Estimates for ideal, clean interfaces

I4/mcm Ta2B (001) on top of Cmcm LaRh (010)
functional: surrogate r2SCAN+rVV10
work of separation: 2.94 J/m²

P6_3/mcm Hf5Si3 (10-10) on top of C2/m Pt3Si (10-1)
functional: surrogate r2SCAN+rVV10
work of separation: 5.07 J/m²

P4/mbm Ta3B2(110) on Cmcm TaB(001)
functional: surrogate r2SCAN+rVV10
work of separation: 6.14 J/m²

P-3m1 MgCl2 (0001) on top of I4/mmm K2UO4 (001)
functional: surrogate r2SCAN+rVV10
work of separation: 0.22 J/m²

P-3m1 PtSe2 (0001) on top of I4/m Nb5Te4 (110)
functional: surrogate r2SCAN+rVV10
work of separation: 0.43 J/m²

Fm-3m NbN(100) on Cmcm TlI(001)
functional: surrogate r2SCAN+rVV10
remark: this method failed a lab check: work of separation
work of separation: 0.71 J/m²

Mg(0001) on ZrO2(001) (baddeleyite structure)
functional: surrogate r2SCAN+rVV10
remark: this method failed a lab check: a work of adhesion's change between two substrates
work of separation: 1.01 J/m²

P6_3/mmc Ti (10-10) on top of Pnma Ni2Si (100)
functional: surrogate r2SCAN+rVV10
work of separation: 4.87 J/m²

Im-3m W(111) on R-3m Ba2NF(01-12)
functional: surrogate r2SCAN+rVV10
remark: this method failed a lab check: work of separation
work of separation: 1.72 J/m²

I4/mmm Bi2O2Se (112) on top of Pna2_1 CdP2 (100)
functional: surrogate r2SCAN+rVV10
work of separation: 0.81 J/m²

Mg (0001) in contact with sinoite-structured Si2N2O (010)
functional: surrogate r2SCAN+rVV10
remark: this method failed its lab check
work of separation: 1.73 J/m²

Pm-3m LaZn (100) on top of P2_1/m PbTi3O7 (100)
functional: surrogate r2SCAN+rVV10
remark: this method failed a lab check: work of separation
work of separation: 2.37 J/m²